Machine-learning estimates, not calculations

We ran surrogate HSE06 on Ta substituting for Hf beside Br substituting for O in monoclinic HfO2 (P21/c) and found that its fixed-charge binding energy (q = 0) is 0.86 eV.
We ran ML-HSE06 on the Ga_Si-Zr_Si pair in β-Si3N4 (P63/m) and found that its equilibrium binding energy at the valence band's top is 0.08 eV.
We ran ML-HSE06 on the nearest-neighbour configuration of P occupying one Al site and a single Mg atom replacing Al in θ-Al2O3 and found that its binding energy for all-neutral constituents is 4.23 eV.
When Sc on C's site next to interstitial vanadium (V, which isn't a vacancy) in 4H-SiC (P63mc) is calculated with surrogate hybrid DFT (HSE06), the Eb for neutral defects (positive if bound) is 2.28 eV.